Properties predicted by machine learning (not calculations)

At the ML-r2SCAN+rVV10 level, the In2BaAs2(100) surface in P2/m shows a surface energy γ of 0.70 J m-2.
At the ML-r2SCAN+U level, the (201) surface of Ni2AlO2(BO3) in Pbam shows an ionization energy of 5.56 eV.
According to ML-r2SCAN, Sn5Zn3Ti3Zr in F-43m has a plasma frequency of 2.38 eV.
According to ML-r2SCAN, crystalline Ru3AlC4 on amorphous HfO2 with 4.5 O/nm² between them (remark: a learned potential made the glass) has an ideal work of separation with unrelaxed surfaces of 3.18 J m-2.
According to ML-r2SCAN+rVV10 with HSE06 band edges, the cubic GaAs (100)/rhombohedral CdCN2 (01-12) interface has a VBO (GaAs − CdCN2) of 1.62 eV.
At the ML-r2SCAN with HSE06 band edges level, In on Pt's site in PtIn6Ge2O9 in Fm-3m (in the growth that favours it most) (remark: further charges may be stable) shows a defect formation energy at mid-gap of 2.55 eV.
According to ML-r2SCAN, the PbRe–ZrO2 interface, with 7 O/nm² at the interface (remark: a learned potential made the glass; this method failed a lab check) has an effective workfunction Φ_eff of 4.67 eV.
According to ML-r2SCAN, Ru in dilute solid solution in A15 wolfram has an impurity solution energy relative to its pure element of 0.11 eV.